Surrogate-model predictions

monoclinic HfO2 (P21/c), P on Hf's site next to interstitial N
functional: ML-predicted HSE06
complex binding energy with E_F at the conduction band's bottom: -0.49 eV

wurtzite GaN, F at a site normally held by N in the first coordination shell of W at a site normally held by Ga
functional: ML-HSE06
pair binding energy at total charge 0: 1.1 eV

monoclinic ZrO2, extra Ni atom between lattice sites with Ag occupying one Zr site as its nearest neighbour
functional: ML-HSE06
binding energy of the pair in charge state +1: 1.47 eV

HfZrO4 (Pc), one In atom in place of a host Hf atom directly beside the O_i defect, an ordered alloy
functional: estimated HSE06
binding energy (positive if they attract) (In_Hf(-1) + O_i(+2) → In_Hf–O_i(+1)): 0.74 eV

4H-SiC, nearest-neighbour pair of the Mg-on-Si substitution and Au at a site normally held by C
functional: estimated HSE06
binding energy (positive if they attract) (Au_C(+1) + Mg_Si(-1) → Au_C–Mg_Si(0)): 2.42 eV

α-Al2O3 (R-3c), first-neighbour pair formed by one Li atom in an interstitial position and substitutional S on the O site
functional: ML-predicted HSE06
binding energy of the neutral pair: 0.31 eV

wurtzite AlN, complex of a vacancy on the Al sublattice and the Br-on-N substitution at nearest-neighbour separation
functional: ML-predicted HSE06
binding energy at E_F = mid-gap: 4.62 eV